Machine-learning estimates, not calculations

## TmTl(110) on a β-W(100) substrate
ML-estimated r²SCAN+rVV10 results
interfacial work of separation: 3.31 J/m^2

## I41md NbP(001) on P21/m ZrTe3(001)
ML-estimated r²SCAN+rVV10 results
interfacial work of separation: 2.29 J/m^2

## InBi(102) on an As₂Te₃(201) substrate
ML-estimated r²SCAN+rVV10 results
remark: this method failed a lab check: work of separation
interfacial work of separation: 0.32 J/m^2

## NdTe(100) on a CaHBr(001) substrate
ML-estimated r²SCAN+rVV10 results
remark: this method failed a lab check: work of separation
interfacial work of separation: 0.22 J/m^2